Approximate values: calculated results with some random noise added.

As for the Y(Zr)–Hf(Zr) center in monoclinic zirconium dioxide (P2_1/c), the trap level E_t − E_v (+/0) with approximate HSE06 hybrid DFT comes out at 0.7 eV.
System: the antimonene/BiClTe vdW heterojunction; functional: approximate r²SCAN+rVV10 with HSE06 band edges; conduction-band edge of the top layer above that of the bottom layer: 0.85 eV.
Note that the approximate r²SCAN+rVV10 with HSE06 band edges conduction-band edge of the film above that of the substrate for the TiO2(112) (I4_1/amd)/Si3Ge(110) [diamond structure (100)] interface is -0.53 eV.
Note on Fm-3m KI(100) on Fddd Ag2SO4(111): interfacial work of separation with approximate r²SCAN+rVV10 is about 0.57 J m⁻².
The trap level E_t − E_v (4+/2+) that approximate PBE0 assigns to the N(O)–Mg(In) center in bixbyite indium(III) oxide (remark: the host may rearrange around Mg_In–N_O(+4)) is about 1.51 eV.
In this work, the metastable trap depth E_c − E_t (2+/+) for the F(O)–F(O) center in low quartz (silicon dioxide) at the approximate HSE06 hybrid DFT level is about 2.74 eV.
Going by approximate r²SCAN+rVV10 with HSE06 band edges, the valence-band edge of the film above that of the substrate for the BeS(110)/trigonal SiO2(01-11) interface should be about 1.50 eV.
As for BaTiO3/PbSnO3, coherently strained to (001)-oriented PbSnO3 (remark: this method failed a lab check: barrier for electrons), the conduction-band edge of the second layer above that of the first layer with approximate dielectric-dependent hybrid+SOC comes out at about 0.40 eV.
The table lists the approximate HSE06 hybrid DFT E_bind for (C(N)–N(O))^{•} from C(N)^{×} + N(O)^{•} (energy cost of separating the pair) for the N(O)–C(N) center in orthorhombic Si2N2O (disilicon dinitride oxide) (Cmc2_1) as 0.56 eV.
With approximate r²SCAN+rVV10 with HSE06 band edges, the conduction-band edge of the film above that of the substrate for the Si3Ge(112) [diamond structure (110)]/GdGaO3(001) interface (remark: 4f levels left out) is -1.0 eV.
Approximate r2SCAN meta-GGA | Al- or In-site Sn at the In0.5Al0.5As-on-InP(001) interface (0.72×10¹⁴ atoms/cm²) | impurity segregation energy (interface minus bulk In0.5Al0.5As) | -0.03 eV
Modelling Pb replacing Ge or Si at the interface between Si0.75Ge0.25 and the Si(001) substrate (1.69×10¹⁴ atoms/cm²) (remark: the alloy is an ordered stand-in) with approximate r2SCAN meta-GGA, one finds that the impurity segregation energy (interface minus bulk Si0.75Ge0.25) is 0.02 eV.
This section concerns GaSb/In0.0625Al0.0625Ga0.875Sb, coherently strained to (110)-oriented GaSb, whose conduction-band edge of the second layer above that of the first layer in approximate HSE06+SOC is -0.2 eV.
The approximate r2SCAN meta-GGA number for the impurity segregation energy (interface minus bulk Si0.5Ge0.5) of As replacing Ge or Si at the interface between Si0.5Ge0.5 and the Si(001) substrate (1.69×10¹⁴ atoms/cm²) (remark: the alloy is an ordered stand-in) is -0.02 eV.
Next is the H(i)–B(Si) center in zircon-type hafnium orthosilicate, where approximate PBE0 puts the trap level E_t − E_v (0/2-) at about 6.18 eV.
The approximate HSE06 hybrid DFT E_bind for (Ba(Hf)–Ca(Hf))′′′′ from Ba(Hf)′′ + Ca(Hf)′′ (energy cost of separating the pair) for the Ca(Hf)–Ba(Hf) center in m-hafnia is -0.59 eV.
